| formula | symmetry | theory | n<sub>c</sub>(589 nm) |
|---|---|---|---|
| KIrIO6 | P312 | ML-r²SCAN shifted to the HSE06 gap | 1.8 |
| Tl<sub>2</sub>TeI<sub>4</sub> | I4/mmm | ML-r²SCAN+rVV10 shifted to the HSE06 gap | 2.9 |